{"compound": "amorphous Si96Ta4 oxide", "method": "ML-r2SCAN", "remark": "a learned potential made the glass", "formation energy per atom (ΔEf) [eV atom⁻¹]": -2.92}
{"compound": "amorphous Si41Al37Mg22 oxide", "method": "ML-r2SCAN", "remark": "a learned potential made the glass", "formation energy per atom (ΔEf) [eV atom⁻¹]": -2.99}
{"compound": "glassy Si–Sc–Mg–O (24 at.% Si, 8.6 at.% Sc, 3.2 at.% Mg and 64.2 at.% O)", "method": "ML-r2SCAN", "remark": "a learned potential made the glass", "formation energy per atom (ΔEf) [eV atom⁻¹]": -3.08}
{"compound": "glassy GeSeS (atomic ratio Ge:Se:S = 52:9:39)", "method": "ML-r2SCAN+D3", "remark": "a learned potential made the glass", "formation energy per atom (ΔEf) [eV atom⁻¹]": -0.13}
{"compound": "glassy Si–Ta–O (15.7 at.% Si, 15.1 at.% Ta and 69.2 at.% O)", "method": "ML-r2SCAN", "remark": "a learned potential made the glass", "formation energy per atom (ΔEf) [eV atom⁻¹]": -2.92}
{"compound": "glassy GeAsSe (atomic ratio Ge:As:Se = 18:21:61)", "method": "ML-r2SCAN+D3", "remark": "a learned potential made the glass", "formation energy per atom (ΔEf) [eV atom⁻¹]": -0.10}
{"compound": "glassy GeSeS (atomic ratio Ge:Se:S = 16:26:58)", "method": "ML-r2SCAN+D3", "remark": "a learned potential made the glass", "formation energy per atom (ΔEf) [eV atom⁻¹]": -0.07}
{"compound": "amorphous As15Ge5Te73Se7", "method": "ML-r2SCAN+D3", "remark": "a learned potential made the glass", "formation energy per atom (ΔEf) [eV atom⁻¹]": 0.10}
{"compound": "amorphous Si59Ta28Al13 oxide", "method": "ML-r2SCAN", "remark": "a learned potential made the glass", "formation energy per atom (ΔEf) [eV atom⁻¹]": -2.94}
{"compound": "amorphous Ga31As23Al8S38", "method": "ML-r2SCAN+D3", "remark": "a learned potential made the glass", "formation energy per atom (ΔEf) [eV atom⁻¹]": -0.60}
{"compound": "amorphous As90Ti10 oxynitride with 16% N", "method": "ML-r2SCAN", "remark": "a learned potential made the glass", "formation energy per atom (ΔEf) [eV atom⁻¹]": -1.68}
{"compound": "amorphous As17Ge17Sb15S51", "method": "ML-r2SCAN+D3", "remark": "a learned potential made the glass", "formation energy per atom (ΔEf) [eV atom⁻¹]": -0.15}
{"compound": "glassy GeAsTeSe (atomic ratio Ge:As:Te:Se = 20:7:56:17)", "method": "ML-r2SCAN+D3", "remark": "a learned potential made the glass", "formation energy per atom (ΔEf) [eV atom⁻¹]": 0.03}
{"compound": "glassy GaGeTeSe (atomic ratio Ga:Ge:Te:Se = 6:16:37:41)", "method": "ML-r2SCAN+D3", "remark": "a learned potential made the glass", "formation energy per atom (ΔEf) [eV atom⁻¹]": -0.09}
{"compound": "glassy Si–Ta–Sc–O–N (27.6 at.% Si, 6 at.% Ta, 1.8 at.% Sc, 48.5 at.% O and 16.2 at.% N)", "method": "ML-r2SCAN", "remark": "a learned potential made the glass", "formation energy per atom (ΔEf) [eV atom⁻¹]": -2.39}
{"compound": "glassy Nb–Y–Sr–O–N (18.7 at.% Nb, 11.5 at.% Y, 3.7 at.% Sr, 62.8 at.% O and 3.3 at.% N)", "method": "ML-r2SCAN", "remark": "a learned potential made the glass", "formation energy per atom (ΔEf) [eV atom⁻¹]": -2.94}
{"compound": "glassy Si–Al–O–N (26.5 at.% Si, 11.4 at.% Al, 45.9 at.% O and 16.1 at.% N)", "method": "ML-r2SCAN", "remark": "a learned potential made the glass", "formation energy per atom (ΔEf) [eV atom⁻¹]": -2.40}
{"compound": "glassy La–Si–Ti–O–N (18.9 at.% La, 17.7 at.% Si, 3.6 at.% Ti, 37.7 at.% O and 22.1 at.% N)", "method": "ML-r2SCAN", "remark": "a learned potential made the glass", "formation energy per atom (ΔEf) [eV atom⁻¹]": -2.61}
{"compound": "amorphous As29Te45S26", "method": "ML-r2SCAN+D3", "remark": "a learned potential made the glass", "formation energy per atom (ΔEf) [eV atom⁻¹]": 0.04}
{"compound": "glassy AsSbTeS (atomic ratio As:Sb:Te:S = 6:9:48:37)", "method": "ML-r2SCAN+D3", "remark": "a learned potential made the glass", "formation energy per atom (ΔEf) [eV atom⁻¹]": 0.03}
{"compound": "amorphous Sb96Mn4 oxide", "method": "ML-r2SCAN", "remark": "a learned potential made the glass", "formation energy per atom (ΔEf) [eV atom⁻¹]": -1.80}
{"compound": "glassy Ge–Al–Y–O–N (26 at.% Ge, 7.1 at.% Al, 2.5 at.% Y, 60.6 at.% O and 3.9 at.% N)", "method": "ML-r2SCAN", "remark": "a learned potential made the glass", "formation energy per atom (ΔEf) [eV atom⁻¹]": -2.29}
{"compound": "glassy AsSbTeSe (atomic ratio As:Sb:Te:Se = 24:13:10:53)", "method": "ML-r2SCAN+D3", "remark": "a learned potential made the glass", "formation energy per atom (ΔEf) [eV atom⁻¹]": -0.05}
{"compound": "glassy Si–Y–O–N (29.6 at.% Si, 5.6 at.% Y, 58.9 at.% O and 5.8 at.% N)", "method": "ML-r2SCAN", "remark": "a learned potential made the glass", "formation energy per atom (ΔEf) [eV atom⁻¹]": -2.84}